Estimated by a model fitted to DFT

crystal	space group	case	theory	result
HfO2	P21/c	interstitial Cd diffusion, monoclinic, charge 0	estimated r2SCAN	migration barrier 2.2 eV
Al2O3	C2/m	migration of interstitial tungsten, θ-phase, charge 0	surrogate r2SCAN	migration energy 0.82 eV
Ga2O3	C2/m	Mn migration by the vacancy mechanism, β-phase, on Ga's site, paired with a vacancy of Ga, charge -4	ML-predicted r2SCAN	migration barrier 1.97 eV
HfSiO4	I41/amd	interstitial Cd diffusion, zircon-type, charge +2	ML-r2SCAN	long-range migration barrier 0.15 eV
GeO2	P3121	Cr migration by the interstitial mechanism, α-quartz, charge 0	surrogate r2SCAN	hopping barrier for long-range diffusion 0.66 eV
SiC	F-43m	0 state of the W interstitial, 3C	ML-estimated r2SCAN	long-range migration barrier 2.02 eV
cubic BN	-	Cr(i) in the 0 charge state	ML-predicted HSE06	migration energy 2.17 eV
diamond	-	-2 state of vacancy-mediated Y_C (V_C partner)	ML-predicted r2SCAN	energy barrier for diffusion (excluding formation) 8.45 eV
ZrO2	P42/nmc	Mg_Zr bound to a nearest-neighbour Zr vacancy in charge state -6, tetragonal	ML-estimated r2SCAN	migration enthalpy 2.61 eV
ZnTe	F-43m	migration of interstitial P, zinc-blende, charge 0	estimated r2SCAN	migration energy 0.45 eV